According to ML-r2SCAN+rVV10, Al(111) on TiAl-ended Ti3AlC(001) (antiperovskite structure) has a metal–substrate distance of 2.20 angstrom. At the ML-DFT (r2SCAN) level, tetragonal PdIr₂Zn (space group P4/mmm, tetragonal) shows an ε2 at 5 eV excluding the intraband (Drude) term of 5.78. At the ML-r2SCAN+rVV10 level, GaCu6In (space group Pmm2) shows an absolute DOS spin polarization at EF of 3.6 %. At the ML-DFT (r2SCAN) level, orthorhombic TbInGe₂ (space group Immm, orthorhombic) shows a bulk modulus −V(∂P/∂V) of 73 GPa. According to ML-DFT (r2SCAN), tetragonal Cu₃GeSe₄ (space group I-42m, tetragonal) has a magnetic moment of 0.000 Bohr magnetons per atom. According to ML-r2SCAN+rVV10, Ag2BaSnSe4 (space group Pmn21) has a predicted direct band gap of 0.77 eV. At the ML-DFT (r2SCAN) level, monoclinic GdIn₃As₂ (space group C2/m, monoclinic) shows a d ln μ/d ln V of the magnetic moment μ of 0.04. At the ML-DFT (r2SCAN) level, monoclinic BaMg₃Al (space group P2₁/m, monoclinic) shows a daylight transmittance of a 10 nm film of 20.1 %. At the ML-r2SCAN+rVV10 level, I-42d CuAlS2(110) on Fm-3m K2PdCl6(110) shows an interfacial dipole of -0.47 eV. According to ML-r2SCAN+rVV10, monoclinic HgCdS₂ (space group Cm, monoclinic) has a vibrational free energy F_vib at T = 50 K of 27.3 meV/atom. According to ML-r2SCAN+rVV10, Ca(111) on Pd2Si(10−11) (Fe2P structure) (remark: this method failed a lab check) has a work of adhesion (capped at twice the metal surface energy) of 1.13 J/m². According to ML-DFT (r2SCAN), monoclinic Ba₁₀Yb₂La₃Cu₁₅O₃₅ (space group P2/m, monoclinic) has an absolute DOS spin polarization at EF of 0.2 %. At the ML-r2SCAN+rVV10 with HSE06 band edges level, F-43m BAs(110) on F-43m TiNiSn(110), fit 2 shows a CBM of BAs relative to TiNiSn of 1.22 eV. According to ML-r2SCAN+rVV10, monoclinic ScAl₃N₄(010) [wurtzite (11-20)] with a cubic BeSe(110) overlayer, lattice match 2 has a smallest cross-interface atomic separation of 1.56 angstrom. According to ML-DFT (r2SCAN), Ge2PtZn3 (space group P63/mmc) has an elastic constant C11 of 169 GPa. At the ML-DFT (r2SCAN) level, orthorhombic Y₂Co₂In (space group Cmmm, orthorhombic) shows an elastic constant C11 of 125 GPa. According to ML-DFT (r2SCAN), orthorhombic Sc₂Rh₃Sn₄ (space group Cmce, orthorhombic) has an atomic volume of 19.8 Å³ per atom. According to ML-r2SCAN+U, monoclinic Cu₃NiBr₈ (space group C2/m, monoclinic) (at 300 K) has a heat-capacity-weighted mean anharmonic linewidth relative to frequency (%) of 4.37. According to ML-DFT (r2SCAN), Sc2FeCu2NiPt3 (space group P42/mnm) has an elastic constant C33 of 235 GPa. At the ML-r2SCAN+rVV10 level, CSe2 (space group R-3m) shows an atomic volume of 24.4 Å³ per atom. According to ML-r2SCAN+rVV10, Sr2La2CuNiSb7 (space group Cmm2) has a S-wave velocity VS of 2.10 km/s. At the ML-r2SCAN+U level, rhombohedral Sc₃LuO₆ (space group R-3, rhombohedral) shows a vibrational free energy F_vib at T = 200 K of 58.3 meV/atom. At the ML-r2SCAN+U and HSE06 level, trigonal LiBiCoF₆ (space group P-31c, trigonal) shows a centre of the most intense infrared absorption band of 297 1/cm. At the ML-DD-r2SCANH with spin-orbit coupling level, orthorhombic CsAgTe₄ (space group P2₁2₁2₁, orthorhombic) shows an energy by which the lowest direct gap exceeds the band gap with the DD-r2SCANH functional of 0.051 eV. At the ML-r2SCAN+U level, Sr3Ge2ScO9 (space group P-3m1) shows a volume-specific absorption cross-section σ_abs/V of a small sphere in H₂O (700–1350 nm) of 6.38 μm²/μm³. According to ML-DFT (r2SCAN), orthorhombic ScTaRu₁₄ (space group Cmmm, orthorhombic) has an ε2 at 2 eV excluding the intraband (Drude) term of 40.5. According to ML-DFT (r2SCAN), tetragonal NiPd₆Cu (space group P4/mmm, tetragonal) has a lowest plasma frequency ωp of 5.43 eV. At the ML-DFT (r2SCAN) level, monoclinic Na₄Bi₂S₆ (space group C2/m, monoclinic) shows a polaron binding energy Ep (holes) of 88 meV. According to ML-DFT (r2SCAN), orthorhombic Sc₆Ni₅Si (space group Cmmm, orthorhombic) has a solar-weighted absorptance of an optically thick sample of 43.5 %. At the ML-DFT (r2SCAN) level, orthorhombic Ni₇Ge₂Sb (space group Aem2, orthorhombic) shows an ε2 at 0.5 eV excluding the intraband (Drude) term of 60. According to ML-DFT (r2SCAN), CoTi3S6 (space group P31m) has an ε2 at 3 eV excluding the intraband (Drude) term of 7.8. According to ML-hybrid DFT (HSE06), O-site C (C_O) in trigonal AlGeO₃ (space group P-31m, trigonal) (remark: further charges may be stable) has a charge-state transition level (1-/0) under the CBM of 1.94 eV.